C₁₂H₉ClN₄Ir [C2/c, monoclinic] / ML-r2SCAN+rVV10 shifted to the HSE06 gap / 589 nm refractive index: 2.10
TiRuIr₂ [P4/mmm, tetragonal] / ML-r2SCAN meta-GGA / worst-axis resistivity scaling figure of merit ρ_0 × λ: 6.5 ×10⁻¹⁶ Ω m²
BiZrZn [P6₃/mmc, hexagonal] / ML-r2SCAN meta-GGA / bulk modulus of elasticity: 88 GPa
Pr₂Rh₂ZnAl₃ [Cm, monoclinic] / ML-r2SCAN meta-GGA / stiffness coefficient c44: 51.9 GPa